Rough figures, taken from calculations and perturbed at random.

Method: approximate r2SCAN (VASP, relaxed, k points: 4); property: segregation energy from the bulk; structure: a substitutional gallium impurity at the amorphous-Co0.50Si0.50-on-Si contact (sample 1, atomic plane 1, Si site 2, first shell of 3 Co and 4 Si); value: -0.69 eV.
The table lists the approximate HSE06+SOC segregation energy from the bulk for substitutional C on Si site 1 (6 Ti and 2 Si neighbors) in the film of the amorphous Ti0.50Si0.50/Si contact (sample 11) as 0.55 eV.
For interstitial Sb in the amorphous film of an a-Ti0.50Ge0.50/Ge contact (site 1, 3 Ti and 5 Ge neighbors, sample 1), we find the approximate r2SCAN (VASP, unrelaxed, k points: 4, spin orbit: False) segregation energy from the bulk to be about 0.47 eV.
For Sb for Si in plane 2 (site 1, with 4 Si as neighbours) at a contact of amorphous Ti0.50Si0.50 on Si, sample 15, the approximate r2SCAN (VASP, relaxed) segregation energy from the bulk is -0.25 eV.
The entry for the sulfur interstitial at site 3 (4 Ti, 2 Ge and 1 Si neighbours) in an amorphous Ti0.62(Si,Ge)0.38 contact layer on Si0.5Ge0.5 (sample 3) records the approximate HSE06+SOC segregation energy from the bulk as about -2.2 eV.
The segregation energy from the bulk for substitutional S on Ge site 3 of plane 2, with 2 Ge and 2 Si nearest neighbors, in wide sample 1 of an amorphous Ti0.50(Si,Ge)0.50 contact to Si0.5Ge0.5, according to approximate r2SCAN (VASP, relaxed), is -1.9 eV.
Note that the approximate r2SCAN (VASP, relaxed, cutoff ev: 400) segregation energy from the bulk for the C_Si defect coordinated to 2 Ge and 2 Si at site 1 in plane 4 of Si0.5Ge0.5/a-Ti0.62(Si,Ge)0.38 junction sample 3 is about 0.09 eV.
In this work, the segregation energy from the bulk for B for Si in the film (site 7, with 6 Ti and 2 Si as neighbours) at a contact of amorphous Ti0.50Si0.50 on Si, sample 8 at the approximate r2SCAN (VASP, relaxed) level is about -0.5 eV.
The table lists the approximate r2SCAN (Ansatz, on VASP's structure, spin orbit: False) segregation energy from the bulk for In for Si in plane 1 (site 1, with 3 Ti, 2 Ge and 1 Si as neighbours) at a contact of amorphous Ti0.62(Si,Ge)0.38 on Si0.5Ge0.5, sample 3 as about -1.20 eV.
